Machine-learning estimates, not calculations

{"formula": "P4/mmm TaRu(101) on F-43m InSb(111)A", "xc": "surrogate r2SCAN+rVV10", "remark": "this method failed a lab check: work of separation", "work of separation [J m⁻²]": 2.25}